Estimates, from a fitted model

Each compound, then its ML-estimated energy gap [eV]
Si0.05Ge0.95 = 0.77
BiGa2Se4 = 1.4
Ba3In2P4 = 1.3
Ga1.31Cu0.69S2.8 = 1.5
K2Al2.91Si0.09 = 0.8
Ti0.9Fe2Pt0.1O5 = 1.9
AlCaF14Fe2K5 = 4.1
CeTlS3 = 1.7